A fitted model's guesses for materials that may not exist

[ML-r²SCAN with HSE06 band edges] Sc2O2S (space group P63/mmc), Mg on Sc's site (remark: further charges may be stable): (0/-1) CTL above the VBM = 0.1 eV
[ML-r2SCAN meta-GGA] Na7Ca2Pd (space group P4/nmm): Drude plasma energy ħΩ_p = 4.5 eV
[ML-r2SCAN meta-GGA] (101)-oriented Pt7Cu5 surface (space group Pmm2): surface energy = 1.7 J/m2
[ML-r²SCAN+rVV10] amorphous Zn61Fe25Ti14 oxide (remark: a learned potential made the glass): density = 5.2 g cm⁻³
[ML-r²SCAN+rVV10] Ba4SnI4 (space group R-3): isotope-pure κ_ph at T = 300 K, averaged over directions (BTE, r2SCAN) = 0.9 W m-1 K-1
[ML-r2SCAN meta-GGA] SrInRu (space group Imma): elastic shear modulus = 35 GPa
[ML-r²SCAN+rVV10] (31-2)-oriented GaS2 surface (space group C2/m), from the bulk band edges: IP = 5.8 eV
[ML-HSE06 hybrid DFT] BeGa2GeAs4 (space group I-42m): predicted energy band gap = 1.3 eV
[ML-r2SCAN meta-GGA] RbVTiO5 (space group C2/c): predicted energy band gap = 2.6 eV
[ML-r²SCAN, quasi-harmonic to first order] Y3Mg8In14SnIr4 (space group P4mm): average linear CTE at 300 K (r2SCAN) = 14 ppm/K
[ML-r2SCAN meta-GGA] MgGa2S4 (space group C2/c): m_h = 1.5 mₑ
[ML-r2SCAN meta-GGA] Sr2La2O5 (space group Ima2), neutral v_{Sr}, Sr-rich growth conditions: energy of formation = 7.3 eV
[ML-r²SCAN+rVV10] BiCuP2S6 bilayer (remark: this method failed a lab check): ideal work of separation = 0.26 J/m2
[ML-r²SCAN and r²SCAN+rVV10] SbS (space group P21/c): static relative permittivity = 19
[ML-TASK] wurtz-stannite Ag2CdSiS4: predicted energy band gap = 2.5 eV
[ML-r²SCAN+rVV10] GaInTe glass (atomic ratio Ga:In:Te = 30:5:65) (remark: a learned potential made the glass): energy of formation ΔE_f = -0.2 eV per atom
[ML-r2SCAN meta-GGA] (0001)-oriented BaIn2Sn9 surface (space group R-3m): work function φ = 3.9 eV
[ML-r²SCAN+U] Ca5CoO6 (space group C2/m) (remark: without LO-TO splitting): highest optical phonon frequency at Γ = 499 cm⁻¹
[ML-r2SCAN meta-GGA] Sr3SnN3 (space group R-3): isotope-pure κ_ph at T = 300 K, averaged over directions (BTE, r2SCAN) = 3 W m-1 K-1
[ML-HSE06 hybrid DFT] ordered Sr0.25Ca0.75O (space group C2/m) (remark: without LO-TO splitting): highest optical phonon frequency at Γ = 491 cm⁻¹
[ML-HSE06 with spin-orbit coupling where it matters, over all directions] GaTiO3 (space group R-3): electron band mass = 3 mₑ
[ML-HSE06 + spin-orbit coupling] ZnSe1−xTex (x = 0.3125)–In0.625Al0.1875Ga0.1875P heterointerface (substrate: GaP(001)) (remark: this method failed a lab check): valence band offset of ZnSe0.6875Te0.3125 with respect to In0.625Al0.1875Ga0.1875P = 0.2 eV
[ML-HSE06 hybrid DFT] Cs2Ag2IF3 (space group P4mm): clamped-ion dielectric permittivity ε(∞) = 3.1
[ML-r2SCAN meta-GGA] (11-1)-oriented C14H11O4Rb surface (space group C2/c): IP = 5.4 eV